Predictions of a model fitted to DFT for known or invented materials (not calculations)

We ran ML-r2SCAN on La8PtRh7 (P31m) and found that its mean linear thermal expansion at 300 K is 10 ppm/K. We ran ML-r2SCAN with HSE06 band edges on the N_O defect in monoclinic As2Cd3O8 (P2_1/c, no. 14) (in the growth that favours it most) (remark: further charges may be stable) and found that its formation energy with Fermi level in mid gap is 3.6 eV. We ran ML-HSE06 on monoclinic cesium yttrium uranium sulfide Cs2YUS4 (P2/m, no. 10) and found that its estimated band gap is 0.6 eV. When the interface of β-Al0.25In0.25Ga1.5O3 with β-AlIn0.25Ga0.75O3 grown on β-In0.25Ga1.75O3(−201) is calculated with an ML model of a dielectric-dependent hybrid + spin-orbit coupling (remark: this method failed a lab check), the electron barrier from the first layer into the second is 0.5 eV.